Surrogate-model predictions

[estimated r2SCAN+rVV10] hexagonal Ru(10-10) on a NiAs-type RhTe(10-11) substrate: interfacial work of separation = 3.2 J/m²
[estimated r2SCAN+rVV10] hexagonal LaSeF(10-10) on a rhombohedral CaCN2(01-12) substrate: interfacial work of separation = 0.5 J/m²
[estimated r2SCAN+rVV10] orthorhombic HfSi(210) on a monoclinic BiVO4(010) substrate (remark: this method failed a lab check: work of separation): interfacial work of separation = 1.7 J/m²
[estimated r2SCAN+rVV10] L12 ThRh3(110) on an orthorhombic perovskite YScO3(001) substrate (remark: this method failed a lab check: work of separation): interfacial work of separation = 2.2 J/m²
[estimated r2SCAN+rVV10] I-42d CuAlS2(101) on Fm-3m KCl(100): interfacial work of separation = 0.3 J/m²
[estimated r2SCAN+rVV10] MAX-phase Zr2InN(0001) on a hexagonal Ta4AlC3(0001) substrate: interfacial work of separation = 4.3 J/m²
[estimated r2SCAN+rVV10] hexagonal Hf3Al3C5(0001) on a cubic AuZn(111) substrate: interfacial work of separation = 2.6 J/m²
[estimated r2SCAN+rVV10] face-centered cubic Ag(100) on a cubic IrP3(100) substrate (remark: this method failed a lab check: work of separation): interfacial work of separation = 1.7 J/m²
[estimated r2SCAN+rVV10] L12 NbRh3(111) on a cubic TbHg(110) substrate: interfacial work of separation = 3.2 J/m²
[estimated r2SCAN+rVV10] tetragonal SnO2(110) on an orthorhombic GeS(100) substrate: interfacial work of separation = 0.7 J/m²
[estimated r2SCAN+rVV10] orthorhombic RuB2(001) on a β-Li3Sb(100) substrate (remark: this method failed a lab check: work of separation): interfacial work of separation = 2.4 J/m²
[estimated r2SCAN+rVV10] tetragonal CoPt(101) on a tetragonal CuInSe2(101) substrate (remark: this method failed a lab check: work of separation): interfacial work of separation = 1.7 J/m²